A fitted model's guesses:

## Sc6PdGe2 (P-62m)
ML-r2SCAN results
width of hyperbolic range: 0.00 eV

## Y6As3SbSe2 (C2/m, #12)
ML-r2SCAN results
permittivity at 633 nm (ε2): 4

## Sc4N (P4/mmm, #123)
ML-r2SCAN results
remark: probably metallic, and in good metals electrons carry most of the heat
minimum lattice thermal conductivity: 1.1 W/(m K)

## YW3Te4 (R-3m, #166)
ML-r²SCAN+rVV10 results
elastic constant (C44): 34 GPa